{"compound": "monoclinic gallium aluminum oxide (GaAlO3)", "space_group": "#13", "system": "(011) surface plane", "method": "ML-r²SCAN", "valence band maximum below the vacuum level [eV]": 7.39}
{"compound": "monolayer BiOCl/V(110) interface", "method": "ML-r2SCAN+rVV10", "unrelaxed work of separation W_sep [J/m2]": 2.56}